We used a machine-learned model to estimate what the named method would give for every value below; these are not calculations or measurements. Some random noise has been added.

Checked the estimated HSE06 defect-defect binding energy for the W_Ca substitutional defect as a nearest neighbour of an interstitial Pt atom in CaF2 (remark: all defects neutral) and got 2.5 eV.
The short answer is that the estimated r2SCAN+rVV10 relaxed separation work for Rh(001)/rhombohedral trifluoride-type AlF3(10-10) with C at an areal density of 14.2 nm^-2 between film and substrate (remark: this method failed a lab check: a work of adhesion's change between two substrates) is about 0.38 J/m2.
Based on estimated r2SCAN+rVV10, the work of separation after relaxation for the Sc(0001)/TaN-ended ε-Fe2N-type Ta2N(11-21) interface after the addition of a sheet density of 1.1e15 H atoms per cm² (remark: this method has passed no lab check, and failed one on pairs that react) is estimated at about 3.23 J/m2.
The best-site segregation energy (interface minus semiconductor interior) obtained with estimated r2SCAN for an extra Pt atom between lattice sites at the interface of Si(111) with an overlayer of VN (rock salt) (remark: an idealized interface) is -0.88 eV.
The estimated HSE06 value of the neutral-state binding energy for a defect pair in SiGe with an extra H atom between lattice sites next to a single Sb atom replacing Ge is 0.39 eV.
What does estimated HSE06 give for the neutral binding energy (referenced to the two isolated neutral defects, positive if pairing is favoured) of one Ru atom in an interstitial position and Nb occupying one Si site in adjacent positions in the silicon lattice? about 1.21 eV.
Estimated r2SCAN bulk-to-interface transfer energy (dopant energy at the best interface site minus that in the semiconductor) for the Mg_Ge substitutional defect at the YSi (CrB type)/Ge(110) interface (remark: an idealized interface): -0.9 eV.
For the Ti interstitial held at a vacant site bordered by four Be in substitutional positions in silicon (remark: all defects neutral), we find the estimated HSE06 interstitial trapping energy to be 2.1 eV.
Here the relaxed separation work for RuAl(110) in contact with aluminium diboride-type ScB2(10-11) across an interface containing Zr at 0.57 monolayer coverage (remark: not checked against measurements) is given by estimated r2SCAN as about 3.1 J/m2.
Note on C occupying one Ge site at an interface site in the Nb/Ge(111) stack (remark: an idealized interface): interface segregation energy (lowest-energy interface site minus semiconductor bulk site) with estimated r2SCAN is -1.45 eV.
In estimated HSE06, the pair binding strength (energy by which the neutral pair lies below its separate neutral constituents) associated with the Mn interstitial next to Ti at an interstitial site in wurtzite AlN is 1.8 eV.
Method: estimated r2SCAN; property: interfacial work of separation (both surfaces relaxed, impurity retained by the one that binds it more strongly); structure: baddeleyite-type HfO2(111) covered first with 0.12 ML of Cr and then with NiAl(110) (remark: not checked against measurements); value: 0.91 J/m2.
For an extra Ti atom between lattice sites at the Sn (white tin)/Si(110) interface (remark: an idealized interface), the solute segregation energy (energy with the dopant at its preferred interface site less that with it in the semiconductor) at the estimated r2SCAN level of theory is about -1.7 eV.
Q: What is the estimated r2SCAN separation energy per unit area (after relaxation, impurity kept on the side that minimizes the energy) for Sn(100) on lithium niobate-type LiNbO3(11-20) with F at a coverage of 1.08 ML trapped beneath the film (remark: not checked against measurements)? A: about 1.1 J/m².
With estimated r2SCAN, the relaxed work of adhesion for a film of Cu(111) on In2O3(01-12) (corundum structure) with Cr at 0.52 monolayer coverage at the interface (remark: not checked against measurements) is 2.1 J/m².
Within estimated r2SCAN, the segregation energy (energy change on moving the dopant from inside the semiconductor to its most stable interface site) for one Mo atom in an interstitial position at the plane of contact between Ti2AlN (MAX phase) and Si(001) (remark: an idealized interface) comes to -2.3 eV.
For the Al(111)-on-rutile-type MgF2(110) interface carrying Cr impurities at 7.6e14 cm⁻² (remark: not checked against measurements), we find the estimated r2SCAN relaxed work of separation to be 0.4 J/m².
The predicted interface segregation energy for a substitutional N atom at the plane of contact between amorphous CaO and Si(001) (remark: an idealized interface; a learned potential made the glass), using estimated r2SCAN, is -1.7 eV.
